Machine-learning estimates, not calculations

crystal & space group & system & functional & result \\
\hline
bixbyite diindium trioxide & - & arsenic–boron defect pair ($\mathrm{As_{O}}$–$\mathrm{B_{In}}$) & estimated HSE06 & pair binding energy (n-type limit, E$_{F}$ = E$_{c}$, isolated defects minus complex) 1.21 eV \\
4H-carborundum & P6$_{3}$mc, #186 & substitutional lanthanum impurity at the carbon site complexed with a substitutional vanadium impurity at the silicon site & ML-HSE06 & pair binding energy (($\mathrm{La_{C}}$-$\mathrm{vanadium_{Si}}$)$^{2-}$ from $\mathrm{La_{C}}^{-}$ + $\mathrm{vanadium_{Si}}^{-}$, isolated defects minus complex) 0.31 eV \\
calcium difluoride & Fm$\bar{3}$m, #225 & cadmium–sodium defect pair ($\mathrm{Cd_{Ca}}$–$\mathrm{Na_{Ca}}$) & surrogate HSE06 & pair binding energy (($\mathrm{Cd_{Ca}}$-$\mathrm{Na_{Ca}}$)$^{+}$ from $\mathrm{Cd_{Ca}}^{+}$ + $\mathrm{Na_{Ca}}^{0}$, isolated defects minus complex) 0.46 eV \\
o-hafnium(IV) oxide & Pca2$_{1}$, #29 & calcium–sodium defect pair ($\mathrm{Ca_{Hf}}$–$\mathrm{Na_{i}}$) & surrogate HSE06 & pair binding energy (($\mathrm{Ca_{Hf}}$-$\mathrm{Na_{i}}$)$^{+}$ from $\mathrm{Ca_{Hf}}^{0}$ + $\mathrm{Na_{i}}^{+}$, isolated defects minus complex) 0.33 eV \\
diamond cubic elemental silicon & Fd$\bar{3}$m, #227 & chromium–nickel defect pair ($\mathrm{Cr_{i}}$–$\mathrm{Ni_{i}}$) & surrogate HSE06 & pair binding energy (n-type limit, E$_{F}$ = E$_{c}$, isolated defects minus complex) 0.3 eV \\
2H-moly disulfide & P6$_{3}$/mmc, #194 & nitrogen–nickel defect pair ($\mathrm{N_{S}}$–$\mathrm{Ni_{i}}$) & ML-estimated HSE06 & pair binding energy (($\mathrm{N_{S}}$-$\mathrm{Ni_{i}}$)$^{0}$ from $\mathrm{N_{S}}^{-}$ + $\mathrm{Ni_{i}}^{+}$, isolated defects minus complex) 0.9 eV \\
rutile (titanium(IV) oxide) & - & zirconium–zirconium defect pair ($\mathrm{Zr_{Ti}}$–$\mathrm{Zr_{Ti}}$) & ML-estimated HSE06 & pair binding energy (($\mathrm{Zr_{Ti}}$-$\mathrm{Zr_{Ti}}$)$^{0}$ from $\mathrm{Zr_{Ti}}^{0}$ + $\mathrm{Zr_{Ti}}^{0}$, isolated defects minus complex) -0.09 eV \\
monoclinic zirconium(IV) oxide & P2$_{1}$/c, #14 & iron–scandium defect pair ($\mathrm{Fe_{Zr}}$–$\mathrm{Sc_{Zr}}$) & surrogate HSE06 & pair binding energy (($\mathrm{Fe_{Zr}}$-$\mathrm{Sc_{Zr}}$)$^{2+}$ from $\mathrm{Fe_{Zr}}^{+}$ + $\mathrm{Sc_{Zr}}^{+}$, isolated defects minus complex) 0.24 eV \\
low quartz (silicon(IV) oxide) & - & beryllium–tin defect pair ($\mathrm{Be_{Si}}$–$\mathrm{Sn_{Si}}$) & estimated HSE06 & pair binding energy (($\mathrm{Be_{Si}}$-$\mathrm{Sn_{Si}}$)$^{+}$ from $\mathrm{Be_{Si}}^{+}$ + $\mathrm{Sn_{Si}}^{0}$, isolated defects minus complex) 0.65 eV \\
zinc blende indium monophosphide & - & nickel–copper defect pair ($\mathrm{Ni_{In}}$–$\mathrm{Cu_{i}}$) & ML-HSE06 & pair binding energy (($\mathrm{Ni_{In}}$-$\mathrm{Cu_{i}}$)$^{+}$ from $\mathrm{Ni_{In}}^{0}$ + $\mathrm{Cu_{i}}^{+}$, isolated defects minus complex) 0.27 eV \\
β-gallium sesquioxide & C2/m, #12 & lanthanum–zinc defect pair ($\mathrm{La_{Ga}}$–$\mathrm{Zn_{Ga}}$) & ML-estimated HSE06 & pair binding energy (($\mathrm{La_{Ga}}$-$\mathrm{Zn_{Ga}}$)$^{-}$ from $\mathrm{La_{Ga}}^{0}$ + $\mathrm{Zn_{Ga}}^{-}$, isolated defects minus complex) 0.11 eV \\
α-aluminum(III) oxide & - & iron–vacancy defect pair ($\mathrm{Fe_{Al}}$–$\mathrm{V_{Al}}$) & estimated HSE06 & pair binding energy (n-type limit, E$_{F}$ = E$_{c}$, isolated defects minus complex) -1.53 eV \\
InGaZnO4 & P2/m & Hf on Ga's site next to a vacancy of In, an ordered alloy & ML-HSE06 & pair binding energy (($\mathrm{Hf_{Ga}}$-$\mathrm{V_{In}}$)$^{+}$ from $\mathrm{Hf_{Ga}}^{+}$ + $\mathrm{V_{In}}^{0}$, isolated defects minus complex) 0.2 eV \\
rhombohedral lanthanum aluminium oxide & R$\bar{3}$c, #167 & calcium–cobalt defect pair ($\mathrm{Ca_{La}}$–$\mathrm{Co_{i}}$) & ML-estimated HSE06 & pair binding energy (($\mathrm{Ca_{La}}$-$\mathrm{Co_{i}}$)$^{2+}$ from $\mathrm{Ca_{La}}^{-}$ + $\mathrm{Co_{i}}^{3+}$, isolated defects minus complex) 1 eV \\
zinc-blende ZnS & F-43m & Ag on Zn's site next to Be on Zn's site & ML-predicted HSE06 & pair binding energy (($\mathrm{Ag_{Zn}}$-$\mathrm{Be_{Zn}}$)$^{-}$ from $\mathrm{Ag_{Zn}}^{-}$ + $\mathrm{Be_{Zn}}^{0}$, isolated defects minus complex) 0.15 eV \\